Surrogate-model predictions

formula  case  method  remark  +2/+1 ionization level above the VBM [eV]
sphalerite ZnTe  Sn on Zn's site next to interstitial Cr  estimated HSE06  shallow levels aren't counted  0.87